# Neural-network predictions (not simulated directly)

ML-r²SCAN with HSE06 band edges predicts that Fe replacing Nd in PbFCl-type NdOCl (at the chemical potential limit most favorable to the defect) (remark: further charges may be stable) has a ΔHf (EF = E_VBM + Eg/2) of 1.15 eV. ML-r²SCAN+U predicts that ZnMg3O7 [R-3] has an εs of 8.6. ML-r²SCAN+rVV10 gives monolayer ZrNCl on Td-WTe2 an unrelaxed interfacial cleavage energy of 0.22 J/m2. ML-r²SCAN+D4 gives Cs4VSe4 [I41/acd] (temperature: 300) a κL (avg., isotopically pure, 300 K, r2SCAN-BTE) of 0.35 W m⁻¹ K⁻¹. ML-r²SCAN+rVV10 with HSE06 band edges predicts that a TiN(001)/K-ended KMgF3(001) stack has an electron injection barrier of 3.04 eV. ML-r2SCAN gives WZrRhPd [Pmmm] a ħω_p of 6.14 eV. ML-r²SCAN+rVV10 predicts that a Ga(010)/YF3(001) stack (remark: this method failed a lab check) has a separation work of 0.48 J/m2. ML-r²SCAN+rVV10 with HSE06 band edges gives AlO2H(100) (Pnma) on Bi2O2Te(101) (I4/mmm) a valence band discontinuity ΔEv (positive if higher in the film) of -3.86 eV. ML-r2SCAN predicts that La8Cr [I4/mmm] has a ħω_p of 2.79 eV. ML-r2SCAN predicts that ZrRu2 on top of c-BN(001) has an interface energy per unit area of 3.18 J/m2. ML-r2SCAN gives the (21-31) face of SrSc3Si2 [P6/mmm] a work function φ of 3.07 eV. ML-r2SCAN gives Ba3LaRhO6 [R-3c] a shear elastic modulus of 47.5 GPa. ML-HSE06 predicts that the (0001) face of Lu6WO12 [R-3] (from the bulk band edges) has an ionization potential of 7.12 eV. ML-r2SCAN gives In4Ga2S9 [Pc] a shear elastic modulus of 17.8 GPa. an ML model of a dielectric-dependent hybrid + SOC predicts that LaAl0.75Sc0.25O3/SrZr0.5Sn0.5O3 on SrTiO3(001) (remark: this method failed a lab check) has a conduction band discontinuity ΔEc (positive if higher in the second layer) of 0.30 eV. ML-r2SCAN gives the (01-2) face of Cu2Zr2O5 [P-1] an ionization potential of 4.96 eV. ML-HSE06 + SOC predicts that Si0.0625Ge0.9375/Si0.71875Ge0.15625Sn0.125 on Si(110) (remark: this method failed a lab check) has a conduction band discontinuity ΔEc (positive if higher in the second layer) of -0.33 eV. an ML model of the study of a defect (r²SCAN, against HSE06's band edges) predicts that Li in an interstitial position in HfTiO4 [P-1] (remark: further charges may be stable) has a mid-gap defect formation energy in the most favourable chemical-potential limit of -0.42 eV. ML-r²SCAN with HSE06 band edges predicts that Mn replacing Ta in Li8Ta2O9 [P-1] (at the chemical potential limit most favorable to the defect) (remark: further charges may be stable) has a ΔHf (EF = E_VBM + Eg/2) of 0.00 eV. ML-r2SCAN gives a single Mg ↔ Ca site swap in MgCaO2 [P3m1] (charge: 0) an energy required to interchange two atoms on nearby lattice sites of 0.26 eV. an ML model of a dielectric-dependent hybrid + SOC gives the β-Al0.75In0.5Ga0.75O3–β-(In0.125Ga0.875)2O3 heterointerface (substrate: β-Al1.25Ga0.75O3(001)) (remark: this method failed a lab check) a conduction band discontinuity ΔEc (positive if higher in the second layer) of -0.16 eV. ML-r²SCAN+rVV10 gives Cmc21 Bi2GeO5(100) on Immm K2PtS2(001) (remark: this method failed a lab check) an ideal work of separation (W_sep) of 0.57 J/m2. ML-r²SCAN+rVV10 gives amorphous B36P33Se31 oxide (remark: a learned potential made the glass) an E-modulus of 45.5 GPa. ML-r²SCAN+rVV10 gives ZnGeSb2 [P3m1] a predicted E_gap of 0.00 eV.